Throughout this document, values are a machine-learned model's estimates of what the named functional would produce, not calculations or measurements. Some random noise has been added.

Going by ML-estimated HSE06, the neutral-pair binding energy for zinc-blende GaSb with a single Zn atom replacing Ga sitting right next to a single Na interstitial should be about 1.0 eV.
The pair binding energy that ML-estimated HSE06 assigns to Cd on the Hf sublattice with the V_O defect as its nearest neighbour in HfO2 (P21/c) (remark: all defects neutral) is 6.0 eV.
Note on a single Pd interstitial in the first coordination shell of one Na atom in place of a host Si atom in SiC (P63mc): neutral-pair binding energy with ML-estimated HSE06 is 5.6 eV.
Applied to the Ni_i defect directly beside an interstitial Zn atom in bulk 2H-WSe2 (remark: all defects neutral), ML-estimated HSE06 gives the pairwise binding energy as 0.7 eV.
For substitutional Ti on the B site directly beside substitutional C on the B site in zinc-blende BAs (remark: all defects neutral), the ML-estimated HSE06 pair binding energy is 0.9 eV.
The ML-estimated HSE06 functional places the binding energy (cost of moving the two defects far apart, all species neutral) for a single S atom replacing As and the Ta-on-Ga substitution on neighbouring sites in InGaAs2 (P-4m2) at about 0.6 eV.
For substitutional P on the Al site next to a single Br atom replacing O in α-Al2O3, we find the ML-estimated HSE06 neutral-state binding energy to be 0.5 eV.
Q: What is the ML-estimated HSE06 neutral-state binding energy for the first-neighbour pair formed by one Ag atom in place of a host Si atom and the Ge-on-Si substitution in SiC (F-43m)? A: about -0.24 eV.
ML-estimated HSE06 | an extra Au atom between lattice sites directly beside the Nb_Al substitutional defect in θ-Al2O3 | neutral-pair binding energy | 3.2 eV
Evaluating the defect binding energy (pair and separate parts all uncharged, positive means bound) for the 1NN complex of Y on the Ga sublattice with one Au atom in place of a host Ga atom in zinc-blende GaSb with ML-estimated HSE06 gives 0.4 eV.
The ML-estimated HSE06 number for the defect-defect binding energy of the 1NN complex of Se at a site normally held by O with the N-on-O substitution in ZrSiO4 (I41/amd) (remark: all defects neutral) is 0.39 eV.
